Rough figures, taken from calculations and perturbed at random.

With the approximate HSE06 functional, the pair binding energy (neutral pair from neutral constituents, positive means attraction) for a Zn(Ga)-In(Ga) pair in GaN (gallium nitride) works out to about -0.2 eV.
With the approximate r2SCAN+rVV10 with HSE06 band edges functional, the conduction band offset of the top layer with respect to the bottom layer for monolayer MoSTe stacked on monolayer MoSeTe works out to about -0.2 eV.
Entry for zinc substituted for aluminum or indium at the interface between In0.5Al0.5As and the InP(001) substrate (0.72×10¹⁴ atoms/cm²): approximate r2SCAN interface segregation energy with respect to a bulk-like site in InP = 0.04 eV.
In the case of monolayer SnS stacked on monolayer arsenene (remark: this method failed a lab check: barrier for holes), the valence band offset of the bottom layer with respect to the top layer from approximate r2SCAN+rVV10 with HSE06 band edges is about -0.6 eV.
For a V(Ca)-La(Ca) pair in CaF2 (calcium fluoride) (Fm-3m) (remark: the host may rearrange around La_Ca–v_Ca(+1); the host may rearrange around v_Ca(0)), the pair binding energy (La(Ca)⁺ + V(Ca)⁰ → (La(Ca)–V(Ca))⁺, positive means attraction) at the approximate HSE06 level of theory is 0.6 eV.
The lowest energy found relative to the nearest-neighbour configuration for defects 4.41 Å apart in charge state +1 that approximate r2SCAN assigns to a V(O)-Al(Ge) pair in rutile germanium dioxide (P4_2/mnm) is about 0.26 eV.
The conduction band offset of the top layer with respect to the bottom layer for SnS2 on BiTeBr, according to approximate r2SCAN+rVV10 with HSE06 band edges, is about 0.4 eV.
Turning to a crystalline Ru3Ti electrode on a-HfO2, with 7 interfacial O atoms per nm² (remark: a learned potential made the glass), the approximate r2SCAN rigid work of separation amounts to 2.80 J m⁻².
Property: valence band offset of the bottom layer with respect to the top layer; system: monolayer MoSTe stacked on monolayer GaS (remark: this method failed a lab check: barrier for holes); approximate r2SCAN+rVV10 with HSE06 band edges value: -2.02 eV.
For F on N's site next to Sn on Ga's site in wurtzite GaN (P63mc), we find the approximate r2SCAN lowest energy found relative to the nearest-neighbour configuration for defects 4.54 Å apart in charge state +3 to be -0.76 eV.
[approximate r2SCAN] The highest solute-jump saddle-point energy Esp for migration of the Ge(Ni)–V(Ni) pair in fluorite-type nickel disilicide (Fm-3m) (remark: In r2SCAN the search met a form with two or more host atoms on other elements' sites, 3.1 eV under the path's top) is about 1.05 eV.
Within approximate r2SCAN, the highest solute-jump saddle-point energy Esp for Mg migration by the vacancy mechanism in GaSb (F-43m, zinc-blende, on Ga's site, paired with a vacancy of Ga, charge -4) (remark: The guest and the vacancy have formal charges of one sign, so they may repel, and be kept together only by the definition; In r2SCAN a form with the empty site further from the guest, or the host further rearranged, lies up to 0.1 eV below the lowest compact form; The r2SCAN search in 128 sites also met a path whose top is at only about 1.6 eV) comes to 0.97 eV.
With exchange and correlation described by approximate r2SCAN with HSE06 band edges, the Schottky barrier to the valence band for Yb3Si5 on ZnTe(001) (remark: this method failed a lab check: a barrier's change between two contacts on one III–V crystal; this method failed a lab check: a barrier's change between two nitrides or other such compounds on Si or Ge) is 0.9 eV.
